Values estimated by a neural network for materials that may not exist

When TiAl (001)/Y2GeO5 (10-1) is calculated with ML-r²SCAN+rVV10 with HSE06 band edges (remark: this method failed a lab check), the Schottky barrier to the conduction band is 1.09 eV.